Approximate values from a learned model for known or invented materials:

Calculations on K(110) on LiCl(110) (rock salt structure) with ML-r2SCAN+rVV10 with HSE06 band edges yield a ΦBn of 1.83 eV.
Calculations on Ibam SiSe2(010) on Pnma ScAlO3(001), fit 2 with ML-r2SCAN+rVV10 with HSE06 band edges yield a valence band discontinuity ΔEv (positive if higher in SiSe2) of 0.90 eV.